Surrogate-model predictions

Task: estimate the ML-HSE06 result for the Sn(Hf)–C(Hf) pair in monoclinic HfO₂ (remark: shallow levels aren't counted).
Answer: (+2/+1) thermodynamic transition level above the valence band edge 0.46 eV